Values estimated by a neural network for known or invented materials:

Na2CaP4O12 (I-4), Cd on Ca's site, in the growth that favours it most by ML-r2SCAN with HSE06 band edges (remark: further charges may be stable) → formation energy for E_F in the middle of the band gap 0.08 eV
defect chalcopyrite ZnAl2Te4, Te_i, in the growth limit that most favours this defect by ML-r2SCAN+rVV10 with HSE06 band edges (remark: further charges may be stable) → formation energy for E_F in the middle of the band gap 2.27 eV
KTl7U2O10 (Pm, monoclinic), N_O by an ML model of the study of a defect (r2SCAN, against HSE06's band edges) (remark: further charges may be stable) → defect formation energy for a midgap Fermi level, minimized over the allowed atomic chemical potentials 3.11 eV
Mg2Al9ZnSn3N15 (Cm, monoclinic), V_N, in the growth limit that most favours this defect by ML-r2SCAN with HSE06 band edges (remark: further charges may be stable) → formation energy for E_F in the middle of the band gap 1.90 eV
NaB3 (P4/mbm, tetragonal), Pm_Na by an ML model of the study of a defect (r2SCAN, against HSE06's band edges) (remark: further charges may be stable) → defect formation energy for a midgap Fermi level, minimized over the allowed atomic chemical potentials 3.10 eV
DyCuS2 (Pnma, orthorhombic), Ru_Cu, in the growth limit that most favours this defect by ML-r2SCAN+rVV10 with HSE06 band edges (remark: further charges may be stable) → formation energy for E_F in the middle of the band gap 2.29 eV
AlSb (F-43m, cubic), Au_Al by an ML model of the study of a defect (r2SCAN, against HSE06's band edges) (remark: further charges may be stable) → defect formation energy for a midgap Fermi level, minimized over the allowed atomic chemical potentials 1.43 eV
Zn2Sn2Sb3As (C2), V on Sn's site by an ML model of the study of a defect (r2SCAN+rVV10, against HSE06's band edges) (remark: further charges may be stable) → defect formation energy for a midgap Fermi level, minimized over the allowed atomic chemical potentials 1.47 eV
SiO2 (P3221, trigonal), N_Si by an ML model of the study of a defect (r2SCAN, against HSE06's band edges, with one trapped carrier's self-interaction removed) (remark: further charges may be stable) → defect formation energy for a midgap Fermi level, minimized over the allowed atomic chemical potentials 6.51 eV
BaSm2PtO5 (P4/mbm, tetragonal), Nd_Ba, in the growth limit that most favours this defect by ML-r2SCAN with HSE06 band edges (remark: further charges may be stable) → formation energy for E_F in the middle of the band gap 1.95 eV
V3O6(AsO4) (P-4m2, tetragonal), native vanadium interstitial, in the growth limit that most favours this defect by ML-r2SCAN with HSE06 band edges (remark: further charges may be stable) → formation energy for E_F in the middle of the band gap 0.38 eV
Ge2ON2 (Cmc21, orthorhombic), F_N by an ML model of the study of a defect (r2SCAN, against HSE06's band edges) (remark: further charges may be stable) → defect formation energy for a midgap Fermi level, minimized over the allowed atomic chemical potentials 1.67 eV